- YbZnSn (P6_3mc, no. 186): ML-r2SCAN C11 131 GPa
- TaNb4Hg4 (I4/m, no. 87): ML-r2SCAN maximum Drude plasma frequency 4.34 eV